Neural-network predictions:

R3m ZrCl2 (0001) covered by I4/mcm KInTe2 (211) / ML-r2SCAN+rVV10 with HSE06 band edges / valence band step from ZrCl2 to KInTe2 -0.49 eV
Fd-3m ZnGa2O4 (100) covered by F-43m InP (110) / ML-r2SCAN+rVV10 with HSE06 band edges / valence band step from ZnGa2O4 to InP 2.73 eV
P4_2/mnm TiO2 (100) covered by Pnma BaBr2 (001) / ML-r2SCAN+rVV10 with HSE06 band edges / valence band step from TiO2 to BaBr2 1.03 eV
Pnma SrHfO3(010) on C2221 Y3TaO7(010), fit 2 / ML-r2SCAN+rVV10 with HSE06 band edges / valence band step from Y3TaO7 to SrHfO3 -0.50 eV
Cc Cu2GeSe3 (010) covered by Fm-3m Mg2Si (110) / ML-r2SCAN+rVV10 with HSE06 band edges / valence band step from Cu2GeSe3 to Mg2Si 0.18 eV
F-43m InP (110) covered by F-43m ZnSe (111)A / ML-r2SCAN+rVV10 with HSE06 band edges / valence band step from InP to ZnSe -0.40 eV
P6_3/mmc MoSe2 (0001) covered by P6_3mc CdSe (10-10) / ML-r2SCAN+rVV10 with HSE06 band edges / valence band step from MoSe2 to CdSe -0.63 eV
F-43m ScNiSb (110) covered by C2/c NdNbO4 (22-1) / ML-r2SCAN+rVV10 with HSE06 band edges (remark: 4f levels left out) / valence band step from ScNiSb to NdNbO4 -4.20 eV
P6_3mc ZnO (10-10) covered by P6_3/mmc SrAgP (10-10) / ML-r2SCAN+rVV10 with HSE06 band edges / valence band step from ZnO to SrAgP 2.70 eV
I-42d CuInSe2 (110) covered by Fm-3m RbI (100), coincidence cell 2 / ML-r2SCAN+rVV10 with HSE06 band edges / valence band step from CuInSe2 to RbI -1.51 eV
P4/nmm PbClF (001) covered by Fm-3m SnF3 (100) / ML-r2SCAN+rVV10 with HSE06 band edges / valence band step from PbClF to SnF3 0.08 eV
P6_3mc MgTe (10-10) covered by Fm-3m Ba2MgWO6 (110) / ML-r2SCAN+rVV10 with HSE06 band edges / valence band step from MgTe to Ba2MgWO6 -2.39 eV